Estimated by a model fitted to DFT

Calculations on a film of tetragonal NbPd3(112) on cubic FeNi3(111) with estimated r2SCAN+rVV10 yield a work of separation per unit area of 4.1 J m-2.

Calculations on a film of hexagonal Hf(0001) on cubic TiRu(110) with estimated r2SCAN+rVV10 yield a work of separation per unit area of 4.7 J m-2.

With estimated r2SCAN+rVV10, we obtain for a film of monoclinic ZrS3(001) on cubic Ge(100) a work of separation per unit area of 0.6 J m-2.

With estimated r2SCAN+rVV10, we obtain for the interface between Au(111) and LaOBr(001) (remark: this method failed a lab check: a work of adhesion's change between two substrates) an interface separation energy of 0.4 J m-2.

Calculations on a film of fluorite CaF2(110) on cubic Xe(110) with estimated r2SCAN+rVV10 yield a work of separation per unit area of 0.1 J m-2.

Calculations on a film of TiSi2(001) [Cmcm] on orthorhombic Sr2Sn(101) with estimated r2SCAN+rVV10 (remark: this method failed a lab check: work of separation) yield a work of separation per unit area of 1.4 J m-2.

With estimated r2SCAN+rVV10, we obtain for Pm-3n Mo3Ga(110) on F-43m TaRuSb(110) (remark: this method failed a lab check: work of separation) a work of separation per unit area of 3.8 J m-2.

With estimated r2SCAN+rVV10, we obtain for the interface between Rh(001) and YAlO3(100) (remark: this method failed a lab check: a work of adhesion's change between two substrates) an interface separation energy of 1.6 J m-2.

With estimated r2SCAN+rVV10, we obtain for a film of MAX-phase V2GaC(10-10) on bcc Li(110) a work of separation per unit area of 1.6 J m-2.

Calculations on a film of cubic TmAu(110) on rhombohedral NaYS2(10-11) with estimated r2SCAN+rVV10 (remark: this method failed a lab check: work of separation) yield a work of separation per unit area of 1 J m-2.

Calculations on a film of bcc Cr(110) on rhombohedral Ni3Se2(10-11) with estimated r2SCAN+rVV10 yield a work of separation per unit area of 2.5 J m-2.

Calculations on the interface between AgMg(110) and W5Si3(101) with estimated r2SCAN+rVV10 (remark: this method has passed no lab check, and failed one on pairs that react) yield an interface separation energy of 2.5 J m-2.

Calculations on Fe(110) on Ti-ended Ti3AlC2(0001) (312 MAX structure) with estimated r2SCAN+rVV10 (remark: this method has passed no lab check, and failed one on pairs that react) yield an interface separation energy of 4.7 J m-2.

Calculations on a film of bcc Ta(110) on InSe(0001) [P-6m2] with estimated r2SCAN+rVV10 (remark: this method failed a lab check: work of separation) yield a work of separation per unit area of 2.2 J m-2.

Calculations on a film of trigonal PtS2(0001) on rhombohedral Ba3Nb2O8(0001) with estimated r2SCAN+rVV10 yield a work of separation per unit area of 0.3 J m-2.

With estimated r2SCAN+rVV10, we obtain for a film of trigonal Ti6O(10-10) on L12 VRh3(110) a work of separation per unit area of 6.1 J m-2.

With estimated r2SCAN+rVV10, we obtain for R-3m LiRhO2(10-14) on Fddd BaAu2P4(111) a work of separation per unit area of 1.4 J m-2.

With estimated r2SCAN+rVV10, we obtain for Fm-3m CoSi2(111) on I4/mmm WSi2(110) a work of separation per unit area of 3 J m-2.

With estimated r2SCAN+rVV10, we obtain for a film of fcc Pb(111) on rhombohedral RbLaS2(10-14) (remark: this method failed a lab check: work of separation) a work of separation per unit area of 0.5 J m-2.

Calculations on a film of CsCl-type NdHg(111) on hexagonal TaSi2(0001) with estimated r2SCAN+rVV10 yield a work of separation per unit area of 2.5 J m-2.

Calculations on P63/mmc Tb(0001) on Immm Ti3B4(001) with estimated r2SCAN+rVV10 yield a work of separation per unit area of 2.8 J m-2.

With estimated r2SCAN+rVV10, we obtain for a film of orthorhombic Rb2S3(100) on rhombohedral CaCN2(01-12) a work of separation per unit area of 0.5 J m-2.

With estimated r2SCAN+rVV10, we obtain for Fm-3m NbC(100) on P-43m Cu3VS4(110) (remark: this method failed a lab check: work of separation) a work of separation per unit area of 1.1 J m-2.

With estimated r2SCAN+rVV10, we obtain for a film of cubic La(100) on bcc K(110) a work of separation per unit area of 0.5 J m-2.